According to ML-HSE, monoclinic Sc₈GeTe₃ [Pm] has an estimated band gap of 0.00 eV.
According to ML-HSE, tetragonal Cs₂Ba₃Mo₃Re₂O₂₀ [I4̄2d] has an estimated band gap of 4.68 eV.
At the ML-evGW0 level, orthorhombic Zn₂CdO₃ [Imm2] shows an estimated band gap of 1.92 eV.
According to ML-HSE, Sr4MgZnN4 [P21/m] has an estimated band gap of 1.55 eV.
According to ML-HSEsol, trigonal Ca₇Ti₈GeTe₈S₄₈ [P312] has an estimated band gap of 1.67 eV.
At the ML-HSE level, monoclinic strontium tetrachloroaluminate (SrAl₂Cl₈) [P2/c] shows an estimated band gap of 6.83 eV.
At the ML-HSE level, orthorhombic Sr₂Co(SbO₄)F [Pnma] shows an estimated band gap of 3.61 eV.
At the ML-HSE level, Sc8CAs3S3 [P2/m] shows an estimated band gap of 0.00 eV.